* amorphous W61Ba33Ge6 oxide: ML-r²SCAN+rVV10 (remark: a learned potential made the glass) elastic modulus (E) 35.0 GPa
* tetragonal LaLuPt in P4/nmm: ML-r²SCAN+D4 estimated band gap 0.00 eV
* crystalline Hf3TiC4/a-HfO2 gate stack: ML-r2SCAN (remark: a learned potential made the glass; this method failed a lab check) effective work function (EWF) 4.68 eV
* triclinic Sr2LuWO6 in P-1: ML-r²SCAN+U and HSE06 total (electronic + ionic) dielectric constant 25.4
* SrCeCuS4 in P21/m, neutral Sr vacancy, Sr-rich: ML-r2SCAN E_f 6.12 eV
* P63/mmc Ti3SiC2(0001) on F-43m ScPtSb(110), fit 2: ML-r²SCAN+rVV10 (remark: this method failed a lab check) work of interfacial separation 3.21 J m⁻²
* triclinic Ni2NbO5 in P-1: ML-HSE06 estimated band gap 1.98 eV
* tetragonal Hf4CN in I4_1md: ML-HSE06 estimated band gap 0.00 eV
* Si0.55Al0.33Y0.12O1.45N0.217 glass: ML-HSE06 (remark: a learned potential made the glass) estimated bandgap with tail states 4.87 eV
* MoSe2(0001)/RbMnF3(100) heterojunction: ML-r²SCAN+rVV10 with HSE06 band edges VBM of the film relative to the substrate 0.92 eV
* Sm3Dy7Sb4 in C2/m, (112) surface: ML-RPBE E_ads(N) from RPBE -2.98 eV
* hexagonal Rb6HgSe4 in P6_3mc: ML-r2SCAN electronic contribution to the dielectric constant from r2SCAN 3.90
* cubic CaDy2O4 in Fd-3m, neutral missing Ca atom, calcium-rich environment: ML-r2SCAN E_f 10.48 eV
* AgMg(110)/MoC(10−10) interface: ML-r²SCAN+rVV10 (remark: this method failed a lab check) work of separation (WoS) 2.68 J m⁻²
* Na3Mg3AlCd5Sb10 in P-1, at 300 K: ML-r2SCAN k_L (no isotope scattering) 0.59 W/mK
* I4/mmm In(101) on P-3m1 Tm2O3(0001): ML-r²SCAN+rVV10 (remark: this method failed a lab check) work of interfacial separation 0.48 J m⁻²